Machine-learning estimates, not calculations

formula	theory	remark	work of separation W_sep [J m-2]
cubic YbHg (110)/trigonal HfS2 (0001)	estimated r2SCAN+rVV10	this method failed a lab check: work of separation	1.33
cubic Laves phase MgCu2 (100)/orthorhombic NdBO3 (101)	estimated r2SCAN+rVV10	this method failed a lab check: work of separation	1.22
tetragonal ZrH2 (101)/cubic GeTe (100)	estimated r2SCAN+rVV10	this method failed a lab check: work of separation	1.36
rutile-type GeO2 (100)–Be (0001) interface	estimated r2SCAN+rVV10	this method failed a lab check: a work of adhesion's change between two substrates	1.01
hexagonal close-packed Os (0001)/hexagonal Pt2Si3 (0001)	estimated r2SCAN+rVV10	-	3.39
Pm-3m NdCd(111) on Fm-3m KBr(100)	estimated r2SCAN+rVV10	this method failed a lab check: work of separation	0.42
cubic GaN (100)/tetragonal GeO2 (100)	estimated r2SCAN+rVV10	-	3.03
Cu3Au-type HfIr3 (111)/trigonal Hf2N2S (0001)	estimated r2SCAN+rVV10	this method failed a lab check: work of separation	2.68
P63/mmc Re(0001) on P-3m1 Ag2BaS2(0001)	estimated r2SCAN+rVV10	this method failed a lab check: work of separation	1.86
P4/mmm TiAlN2(110) [rock salt (100)] on Pmmn Cu3Al(021)	estimated r2SCAN+rVV10	-	1.61
cubic LaCd (111)/cubic MgAg (111)	estimated r2SCAN+rVV10	-	2.06
cubic YH2 (111)/monoclinic NbSb2 (10-1)	estimated r2SCAN+rVV10	-	1.54